{"formula": "tetragonal Ra14Mg6Mn3Bi10As6O33", "sg": "#139", "xc": "ML-r2SCAN meta-GGA", "bare plasma frequency ω_pl [eV]": 1.67}
{"formula": "rhombohedral Bi2CrRhO6", "sg": "#146", "case": "interstitial Pt (Pt_i)", "xc": "an ML model of the study of a defect (r2SCAN, against HSE06's band edges)", "remark": "further charges may be stable", "ΔH_f of the defect at E_F = E_VBM + E_g/2 in its most favorable growth limit [eV]": 4.51}
{"formula": "orthorhombic SrGa2S4", "sg": "#66", "case": "neutral S vacancy (V_S), S-rich conditions", "xc": "ML-r2SCAN+rVV10", "E_f [eV]": 3.03}
{"formula": "Cmc21 Ge2ON2(110) on Pna21 CdP2(110), fit 3", "xc": "ML-r2SCAN+rVV10", "remark": "this method failed a lab check", "interfacial work of separation [J/m^2]": 1.15}
{"formula": "cubic MnFe3", "sg": "#215", "xc": "ML-r2SCAN meta-GGA", "average linear thermal expansion coefficient at 300 K [10⁻⁶/K]": 14.2}
{"formula": "LiMg9Sb3P6", "sg": "P21/m", "xc": "ML-HSE06 hybrid DFT", "predicted band gap [eV]": 0.76}
{"formula": "amorphous Sb16Si12Ge10Se62", "xc": "ML-r2SCAN+rVV10", "remark": "a learned potential made the glass", "Young's modulus (Y) [GPa]": 16.0}
{"formula": "orthorhombic Sc4As3Se", "sg": "#65", "xc": "ML-r2SCAN+rVV10", "enthalpy of formation [eV/atom]": -1.73}